We used a machine-learned model to estimate what the named method would give for every value below; these are not calculations or measurements. Some random noise has been added.

The table lists the ML-HSE06 pair stabilization energy (energy saved by combining two neutral defects into a neutral complex) for the first-neighbour pair formed by the Mg monovacancy and a single Cd atom replacing Mg in rock-salt MgO as 0.75 eV.
Method: ML-HSE06; property: binding energy (separated minus paired, all defects neutral); structure: one vanadium atom in an interstitial position as a nearest neighbour of the Se_N substitutional defect in bulk hexagonal BN; value: 0.7 eV.
Within ML-HSE06, the pair binding energy (neutral charge states, negative if unbound) for the nearest-neighbour pair of the W interstitial and C substituting for Sb in GaSb (F-43m) comes to 2.0 eV.
Turning to interstitial Mn and a single C interstitial side by side in In0.5Ga0.5As, with In and Ga in alternate (001) planes (the real alloy is mostly random) (remark: all defects neutral), the ML-HSE06 defect-pair binding energy amounts to about 2.03 eV.
Q: What is the ML-HSE06 binding energy (drop in energy from two distant neutral defects to one neutral pair) for the first-neighbour pair formed by one Te atom in place of a host O atom and Zn at an interstitial site in monoclinic ZrO2? A: about -0.46 eV.
The value we adopt for the ML-HSE06 complex binding energy (sum of the two neutral formation energies minus that of the neutral pair) of GaSb with Si substituting for Sb sitting right next to the Ba-on-Ga substitution is 0.67 eV.
Note that the ML-HSE06 binding energy (energy released when two neutral defects form a neutral pair) for an interstitial S atom and a vacancy on the S sublattice side by side in zinc-blende ZnS is 6.85 eV.
Going by ML-HSE06, the neutral-state binding energy for fluorite CaF2 containing the Nb_Ca substitutional defect and S at a site normally held by F as nearest neighbours should be 6.7 eV.
System: H on the S sublattice with Si at a site normally held by S as its nearest neighbour in monolayer MoS2; functional: ML-HSE06; pair dissociation energy (energy needed to split the neutral pair into isolated neutral defects): 1.3 eV.
ML-HSE06 predicts the neutral-state binding energy for one N atom in an interstitial position paired with Re occupying one In site at nearest-neighbour distance in InP to be 1.9 eV.
